* CaMnO2 (P-4m2): ML-r2SCAN+rVV10 (remark: without LO-TO splitting) top zone-centre optical mode 502 cm^-1
* La3Ga5NbO14 (#5): ML-r²SCAN (remark: without LO-TO splitting) top zone-centre optical mode 758 cm^-1
* La3BiBH3O9 (P21/m): ML-r2SCAN+U (remark: without LO-TO splitting) top zone-centre optical mode 3662 cm^-1
* Ba3Y(AlO3)3 (#148): ML-r²SCAN (remark: without LO-TO splitting) top zone-centre optical mode 885 cm^-1
* Sr3In2Ge3O12 garnet: ML-r2SCANh (remark: without LO-TO splitting) top zone-centre optical mode 799 cm^-1
* CaHg2Si2 (#146): ML-r²SCAN (remark: without LO-TO splitting) top zone-centre optical mode 393 cm^-1
* MnPaP2N6 (C2/c): ML-r²SCAN (remark: without LO-TO splitting) top zone-centre optical mode 1079 cm^-1
* C10H12FeN6O2PS4 (#2): ML-r2SCAN+rVV10 (remark: without LO-TO splitting) top zone-centre optical mode 3510 cm^-1
* KTl2NbS4 (#31): ML-r2SCAN+rVV10 (remark: without LO-TO splitting) top zone-centre optical mode 444 cm^-1
* AuSF2 (#5): ML-r2SCAN+rVV10 (remark: without LO-TO splitting) top zone-centre optical mode 705 cm^-1
* BaY2O4 (Pnma): ML-r²SCAN (remark: without LO-TO splitting) top zone-centre optical mode 579 cm^-1
* CsAuPaTe3 (#63): ML-r2SCAN+rVV10 (remark: without LO-TO splitting) top zone-centre optical mode 155 cm^-1